ML-HSE06 with spin–orbit coupling gives Al0.1875Ga0.8125As/In0.5Al0.5As0.9375Sb0.0625, pseudomorphic on InAs0.1875P0.8125(110) (remark: this method failed a lab check) a valence-band edge of Al0.1875Ga0.8125As above that of In0.5Al0.5As0.9375Sb0.0625 of 0.23 eV.